# ML estimates for materials that may not exist (not first-principles results)

Q: What does ML-HSE06 give for Y36CaTa5O72 (space group P-1)?
A: The predicted band gap is 0.06 eV.

Task: estimate the ML-HSE06 result for GaGdCuAuTe4 (space group I-4, no. 82).
Answer: predicted band gap 1.11 eV

Task: estimate the ML-HSE06 result for Pb2RuO4 (space group P42/mbc).
Answer: predicted band gap 1.54 eV

Q: What does ML-HSE06 give for B22P4S3 (space group R-3m, no. 166)?
A: The predicted band gap is 3.28 eV.